Surrogate-model predictions

Fm-3m LaTe(100) on Pnma Nb2C(100) / ML-r2SCAN+rVV10 / work of separation W_sep: 1.93 J/m^2
Im-3m W(100) on P63/mmc Ru2B3(10-11) / ML-r2SCAN+rVV10 / work of separation W_sep: 5.93 J/m^2
P-3m1 BaMg2Sb2(10-11) on I-42m Zr3GeO8(103) / ML-r2SCAN+rVV10 / work of separation W_sep: 1.76 J/m^2
film of fcc Au(100) on rhombohedral LaCuO2(01-12) / ML-r2SCAN+rVV10 (remark: this method failed a lab check: work of separation) / work of separation W_sep: 1.11 J/m^2
film of rhombohedral Sb2Te2Se(0001) on monoclinic V2O5(001) / ML-r2SCAN+rVV10 / work of separation W_sep: 0.31 J/m^2
film of hexagonal Mg(0001) on cubic HfRu(110) / ML-r2SCAN+rVV10 / work of separation W_sep: 2.5 J/m^2
film of orthorhombic ScGe(111) on tetragonal Zr2Ni(211) / ML-r2SCAN+rVV10 / work of separation W_sep: 2.91 J/m^2
P63mc ZnO(10-10) on I4/mmm SrO2(001) / ML-r2SCAN+rVV10 / work of separation W_sep: 0.83 J/m^2